Machine-learning estimates, not calculations

Task: estimate the estimated HSE06 result for the Ti_Hf-Li_i complex in HfZrO4 (Pc) (an ordered alloy) (remark: shallow levels aren't counted).
Answer: transition level above valence band (+1/0) 3.42 eV

Task: estimate the estimated HSE06 result for a N_i interstitial beside a Si_Hf substitution in HfO2 (Pca21) (remark: shallow levels aren't counted).
Answer: ε(-1/-3) referenced to the valence band edge 5.29 eV

Q: What does estimated HSE06 give for an interstitial O atom adjacent to substitutional In on the Al site in wurtzite AlN (P63mc) (remark: shallow levels aren't counted)?
A: The 0/-2 ionization level above the VBM is 2.98 eV.

Task: estimate the ML-HSE06 result for Lu on the Ge sublattice immediately neighbouring a single Zr atom replacing Ge in rutile GeO2 (P42/mnm) (remark: shallow levels aren't counted).
Answer: position of the 0/-1 level above the VBM 0.65 eV

Q: What does ML-HSE06 give for Al at a site normally held by Si and Mg on the C sublattice side by side in 3C-SiC (remark: shallow levels aren't counted)?
A: The -1/-2 ionization level above the VBM is 2.07 eV.

Task: estimate the ML-estimated HSE06 result for a Cu interstitial paired with a Mn interstitial in B4 ZnO (remark: shallow levels aren't counted).
Answer: ε(+4/+3) − E_V 0.35 eV

Q: What does ML-predicted HSE06 give for C occupying one O site next to one Mg atom in place of a host Si atom in orthorhombic Si2N2O (remark: shallow levels aren't counted)?
A: The transition level above valence band (+2/+1) is 1.27 eV.

Task: estimate the ML-HSE06 result for the Hf_C-H_i pair in diamond (remark: shallow levels aren't counted).
Answer: transition level above valence band (+1/0) 2.78 eV

Task: estimate the surrogate HSE06 result for Li on the Ga site paired with a N atom at an interstitial site in wurtzite GaN (remark: shallow levels aren't counted).
Answer: ε(+2/+1) above the valence band maximum 0.57 eV

Task: estimate the estimated HSE06 result for the nearest-neighbour configuration of a single Fe atom replacing Zn and a single Fe atom replacing Zn in zinc-blende ZnSe (remark: shallow levels aren't counted).
Answer: transition level above valence band (+2/+1) 0.05 eV

Q: What does ML-HSE06 give for the 1NN complex of substitutional N on the O site with one C atom in place of a host O atom in rutile SnO2 (remark: shallow levels aren't counted)?
A: The location of ε(+5/+3) above the valence band edge is 1.2 eV.

Q: What does estimated HSE06 give for substitutional Sn on the Sc site directly beside a single Se atom replacing O in cubic Sc2O3 (remark: shallow levels aren't counted)?
A: The +1/-1 ionization level above the VBM is 4.33 eV.

Task: estimate the estimated HSE06 result for Ca in place of one In atom paired with Si at an In site in c-In2O3 (remark: shallow levels aren't counted).
Answer: ε(+2/+1) referenced to the valence band edge 0.36 eV

Task: estimate the ML-predicted HSE06 result for Mn on the Zr site paired with Ta substituting for Zr in monoclinic ZrO2 (remark: shallow levels aren't counted).
Answer: +2/+1 ionization level above the VBM 0.92 eV

Task: estimate the ML-estimated HSE06 result for the Ga_O-N_i pair in wurtzite BeO (remark: shallow levels aren't counted).
Answer: thermodynamic +2/+1 level above the valence band 3.17 eV

Q: What does surrogate HSE06 give for substitutional N on the O site next to As on the O sublattice in rock-salt MgO (remark: shallow levels aren't counted)?
A: The 0/-1 charge-state transition energy above the VBM is 3.38 eV.

Task: estimate the estimated HSE06 result for the first-neighbour pair formed by the Na-on-Al substitution and interstitial C in α-Al2O3 (R-3c) (remark: shallow levels aren't counted).
Answer: transition level above valence band (+2/0) 2.91 eV

Q: What does ML-predicted DFT-HSE06 give for the beryllium interstitial next to the vanadium interstitial in hexagonal lanthana (P-3m1, No. 164) (remark: shallow levels aren't counted)?
A: The transition level above valence band (+3/+1) is 3.72 eV.

Q: What does ML-estimated HSE06 give for a cadmium atom occupying a gallium site next to substitutional germanium on the zinc sublattice in crystalline InGaZnO4, with Ga and Zn ordered in rows (remark: shallow levels aren't counted)?
A: The transition level above valence band (+2/+1) is 0.03 eV.

Q: What does ML-estimated HSE06 give for interstitial Be next to interstitial Fe in diamond cubic Si (Fd-3m) (remark: shallow levels aren't counted)?
A: The E(+2/+1) − E_VBM is 0.02 eV.

Task: estimate the estimated HSE06 result for the Sc-on-In substitution in the first coordination shell of the C_P substitutional defect in zinc-blende InP (remark: shallow levels aren't counted).
Answer: ε(0/-1) referenced to the valence band edge 0.03 eV

Q: What does ML-HSE06 give for the Ag_Si-Hf_Si complex in quartz (SiO2) (P3221) (remark: shallow levels aren't counted)?
A: The ε(+1/0) − E_V is 0.66 eV.

Q: What does ML-predicted HSE06 give for the first-neighbour pair formed by an interstitial Li atom and Bi on the Ge sublattice in diamond-cubic Ge (Fd-3m) (remark: shallow levels aren't counted)?
A: The +2/0 level relative to the VBM is 0.58 eV.

Q: What does ML-HSE06 give for a Si_Al substitution next to a W_Al substitution in zinc-blende AlAs (remark: shallow levels aren't counted)?
A: The ε(+1/0) − E_V is 1.58 eV.